Machine-learning estimates, not calculations

| Formula | Functional | Remark | Work of separation [J/m²] |
|---|---|---|---|
| Pm-3m YPd3(111) on Immm V3B4(001) | ML-predicted r2SCAN+rVV10 | - | 3.43 |
| anti-ThCr2Si2-type Gd₂BiO₂(103) deposited on CuAu-type NbIr(110) | ML-predicted r2SCAN+rVV10 | - | 2.65 |
| α-W(110) deposited on orthorhombic barium chloride (100) | ML-predicted r2SCAN+rVV10 | this method failed a lab check: work of separation | 0.77 |
| Fm-3m Yb(100) on R-3m KDyS2(10-14) | ML-predicted r2SCAN+rVV10 | this method failed a lab check: work of separation | 1.09 |